Estimates from a network trained on simulations

ML-DFT-r2SCAN gives a-Si₀.₄₈Mg₀.₄Ti₀.₁₂O₁.₂₂₄N₀.₂₅₁ (remark: a learned potential made the glass) a formation energy of -2.61 eV/atom.
ML-HSE06 + SOC predicts that the InₓAl₁₋ₓP (x = 0.6875)/InₓGa₁₋ₓAs (x = 0.4375) heterojunction, pseudomorphic on AlAs₀.₇₅P₀.₂₅(001) (remark: this method failed a lab check) has a hole barrier from the first layer into the second of -0.72 eV.
ML-r2SCAN with HSE06's shift predicts that amorphous 57.3Al₂O₃·29.1ZrO₂·13.7Bi₂O₃ (remark: a learned potential made the glass; this method failed a lab check) has a predicted Tauc gap of 4.45 eV.
ML-r2SCAN+rVV10 with HSE06 band edges predicts that the Ag(111)/ML MoSe₂ contact (remark: this method failed a lab check) has an electron barrier of 0.46 eV.
ML-DFT-r2SCAN predicts that intermetallic YBe₂ in P6/mmm, hexagonal has a resistivity at 300 K of 28.8 μΩ cm.
ML-PBEsol+U predicts that the aluminum titanium oxide Al₂Ti₃O₈ in P1̄, triclinic has an electronic permittivity of 5.33.
ML-DFT-r2SCAN gives intermetallic Mg₂AgIn in I4/mmm, tetragonal a plasma frequency of 7.72 eV.
ML-r2SCAN with HSE06 band edges predicts that 6H-SiC(0001̄) covered by Nb₃Ge (remark: this method failed a lab check) has an electron barrier of 1.23 eV.
ML-DFT-r2SCAN gives IO₆RaTl(0001) surface in P312, trigonal an ionization potential of 4.60 eV.
ML-r2SCAN+rVV10 gives C₂₁H₁₆BaOP in P1̄, triclinic a mean electron mass of 4.6 electron masses.
an ML model of a dielectric-dependent hybrid + SOC predicts that the PbHfO₃/SrHfO₃ heterojunction, pseudomorphic on BiSc₀.₂₅In₀.₇₅O₃(001) (remark: this method failed a lab check) has an electron barrier from the first layer into the second of 1.69 eV.
ML-r2SCAN+rVV10 gives Ca(111) on MoC(10−10) (tungsten carbide structure) (remark: this method failed a lab check) a work of separation of 2.81 J/m².
ML-r2SCAN+rVV10 predicts that In₂La₅PSb₆ in P6₃/mmc, hexagonal has a shear modulus of 32.0 GPa.
ML-DFT-r2SCAN gives intermetallic LaPt₄Mg₆(112̄2) surface in P6̄m2, hexagonal a surface energy of 1.14 J/m².
ML-DFT-r2SCAN gives intermetallic ZnIn₁₉ in P4/mmm, tetragonal a predicted band gap of 0.00 eV.
ML-DFT-r2SCAN gives the (001) surface of Cu2HgSnTe4 in I-42m a surface energy of 0.26 J/m².
ML-DFT-r2SCAN predicts that a-Si₀.₇₅Hf₀.₂₅O₀.₇₈₁N₀.₈₁₃ (remark: a learned potential made the glass) has a static dielectric constant of 9.6.
ML-r2SCAN with HSE06's shift predicts that amorphous 62ZrO₂·26SiO₂·12HfO₂ (remark: a learned potential made the glass; this method failed a lab check) has a predicted Tauc gap of 5.33 eV.
ML-r2SCAN+rVV10 with HSE06 band edges gives P-6m2 InSe(0001) on P-3m1 CaZn2P2(0001) a valence offset (film less substrate) of -1.16 eV.
ML-DFT-r2SCAN gives intermetallic BaPtGa₃ in I4̄m2, tetragonal a plasma frequency of 4.56 eV.
ML-r2SCAN+rVV10 predicts that amorphous 46ZrO₂·27SiO₂·16TiO₂·11HfO₂ (remark: a learned potential made the glass) has a Young's modulus of 111 GPa.
ML-HSE06, on the structure from r2SCAN+D4 predicts that AsMn₂PSr in I4mm, tetragonal has an electronic permittivity in HSE06 of 10.4.
ML-r2SCAN+rVV10 predicts that Ca3Sc3Si2C4 in P-3m1 has an energy of formation of -0.45 eV per atom.
ML-r2SCAN with hybrid band edges gives a-B₀.₇Ge₀.₃O₁.₆₅ in contact with 4H-SiC (remark: a learned potential made the glass; this method failed a lab check) an electron barrier of 2.32 eV.
ML-r2SCAN+rVV10 with HSE06 band edges gives Cmcm CrB(111) on Fm-3m CaS(100) (remark: this method failed a lab check) an electron barrier of 1.17 eV.
ML-r2SCAN+rVV10 predicts that the cesium magnesium scandium chloride CsMgScCl₆ in P312, trigonal has a mean electron mass of 21.3 electron masses.
ML-r2SCAN+rVV10 predicts that Cu2AuTaTe4 in Pma2 has a hole mass of 0.55 m_e.
ML-r2SCAN+rVV10 gives double-layer CuBr (remark: this method failed a lab check) a work of separation of 0.279 J/m².
ML-r2SCAN+rVV10 predicts that the (001) surface of niobium lead phosphide Nb₅Pb₂P₂ in I4/mmm, tetragonal has a surface energy of 0.34 J/m².
ML-r2SCAN+D4 predicts that the indium protactinium selenide InPaSe₃ in Cmcm, orthorhombic has a predicted band gap of 0.68 eV.
ML-r2SCAN with HSE06 band edges predicts that GaN(0001) covered by Pd (remark: this method failed a lab check) has an electron barrier of 1.47 eV.
ML-DFT-HSE06 predicts that the silver zinc iodide AgZnI₃ in Pnma, orthorhombic has a predicted band gap of 3.31 eV.